{"compound": "Na3La3Te2Se6S4", "space_group": "P3_1", "method": "ML-r2SCAN", "hole mass [m_e]": 1.20}
{"compound": "cadmium metaborate", "space_group": "Pbcn", "system": "at 300 K", "method": "ML-r2SCAN", "isotopically pure lattice thermal conductivity [W/(m K)]": 4.3}
{"compound": "BaY2CoO5", "space_group": "P2_1/c", "method": "ML-r2SCAN+U+rVV10", "electron effective mass [m_e]": 3.9}
{"compound": "Zn7Fe2O10", "space_group": "P2/c", "system": "(10-1) surface, from the bulk band edges", "method": "ML-HSE06", "ionization potential [eV]": 6.27}
{"compound": "YbHAt", "space_group": "Imm2", "method": "ML-r2SCAN", "static dielectric constant": 12.3}
{"compound": "melt-quenched amorphous Si0.92Al0.08O0.325N1.09", "method": "ML-r2SCAN with HSE06's shift", "remark": "a learned potential made the glass; this method failed a lab check", "estimated Tauc gap [eV]": 4.82}
{"compound": "RbAg3SiS4", "space_group": "Ima2", "method": "ML-r2SCAN", "shear modulus [GPa]": 13.5}
{"compound": "Mn3CoAsBi3", "space_group": "Pm", "method": "ML-HSE06", "estimated band gap [eV]": 0.00}
{"compound": "AsB2O(OH)6·2H2O", "space_group": "P-1", "system": "(110) surface, from the bulk band edges", "method": "ML-r2SCAN+rVV10", "ionization potential [eV]": 7.12}
{"compound": "Hg2ZnO3", "space_group": "Pnma", "system": "oxygen vacancy (V_O)", "method": "ML-r2SCAN with HSE06 band edges", "remark": "further charges may be stable", "transition level above valence band (+1/0) [eV]": 1.19}
{"compound": "Rb2HgBr4", "space_group": "I4/mmm", "method": "ML-r2SCAN+U+rVV10", "remark": "without LO-TO splitting", "highest zone-center phonon [cm-1]": 175}
{"compound": "PdIn2Se4", "space_group": "P4/mcc", "system": "at 300 K", "method": "ML-r2SCAN+rVV10", "isotopically pure lattice thermal conductivity [W/(m K)]": 3.4}
{"compound": "melt-quenched amorphous Si0.68Y0.32O1.249N0.394", "method": "ML-r2SCAN with HSE06's shift", "remark": "a learned potential made the glass; this method failed a lab check", "estimated Tauc gap [eV]": 5.12}
{"compound": "Ag2SeS4", "space_group": "P-1", "method": "ML-r2SCAN", "hole mass [m_e]": 0.90}
{"compound": "Ba2MgNi6", "space_group": "P-3m1", "system": "(10-12) surface", "method": "ML-r2SCAN", "surface energy [J/m2]": 0.76}
{"compound": "Pr4ZrZn3Ir3", "space_group": "Cm", "system": "(110) surface", "method": "ML-r2SCAN", "surface energy [J/m2]": 1.11}
{"compound": "P-31m SrSb2O6(10-12) on P-62m CaP(10-10), fit 2", "method": "ML-r2SCAN+rVV10", "remark": "this method failed a lab check", "work of separation [J/m²]": 2.01}
{"compound": "Mg2CoAuN", "space_group": "P4/mmm", "method": "ML-r2SCAN", "remark": "without LO-TO splitting", "highest zone-center phonon [cm-1]": 597}
{"compound": "PtSi3P2", "space_group": "P1", "system": "Se on P's site", "method": "ML-HSE06", "remark": "further charges may be stable", "transition level above valence band (+1/0) [eV]": 0.97}
{"compound": "Ag2HgGeTeS3", "space_group": "Cc", "method": "ML-r2SCAN+rVV10", "shear modulus [GPa]": 13.8}
{"compound": "Fe2MnSn", "space_group": "Fm-3m", "method": "ML-r2SCAN", "plasma frequency [eV]": 3.82}
{"compound": "Hf5Ta12Mo18S40", "space_group": "P1", "system": "substitutional manganese on the molybdenum site (Mn_Mo)", "method": "ML-HSE06", "remark": "further charges may be stable", "transition level above valence band (+1/0) [eV]": 0.02}
{"compound": "CaSnS3", "space_group": "Pnma", "system": "substitutional fluorine on the sulfur site (F_S)", "method": "ML-HSE06", "remark": "further charges may be stable", "transition level above valence band (+1/0) [eV]": 1.63}
{"compound": "Cs2As3RuAu2", "space_group": "P-1", "method": "ML-r2SCAN", "remark": "without LO-TO splitting", "highest zone-center phonon [cm-1]": 271}